Y3WN5 (P-1) by ML-r²SCAN → predicted band gap 1.77 eV
NaPd2Ag (001) surface (I4/mmm) by ML-r²SCAN → work function 3.21 eV